# Predictions of a model fitted to DFT (not simulated directly)

We ran ML-r2SCAN shifted to the HSE06 gap on AuSiAs (R3m) and found that its direct absorption coefficient at 589 nm is 10.7 per μm. We ran ML-r2SCAN+rVV10 on LaMoPb3O6 (Pm) and found that its maximum on-site magnetic moment is 1.10 μB. When SrCa3S4 (P4/mmm) is calculated with ML-r2SCAN+rVV10 shifted to the HSE06 gap, the refractive index at 589 nm is 2.20. When RbBrO3 (R3c) is calculated with ML-r²SCAN, the electron Fröhlich coupling constant is 5.4. We ran ML-r²SCAN on Rb2PdH6 (Fm-3m) and found that its refractive index n is 1.649. We ran ML-r2SCAN+rVV10 on orthorhombic ZrPtGe(001) on a tetragonal Cu2ZnSnS4(001) substrate, coincidence cell 2 and found that its interface dipole Δ is -0.21 eV. We ran ML-r2SCAN with HSE06's shift on a-HfSiAlON (30.3 at.% Hf, 4.2 at.% Si, 3.4 at.% Al, 38.5 at.% O and 23.6 at.% N) (remark: a learned potential made the glass; this method failed a lab check) and found that its refractive index at 633 nm is 2.284. When HfZrIr2Ge4 (P4mm) is calculated with ML-r²SCAN, the interband imaginary permittivity ε″ at 1 eV is 29.5.